Surrogate-model predictions

ML-r2SCAN+rVV10 run on Ir4Si5(10-1) grown on AlSb(110) (remark: this method failed a lab check: work of separation) finished: interfacial work of separation = 1.53 J/m2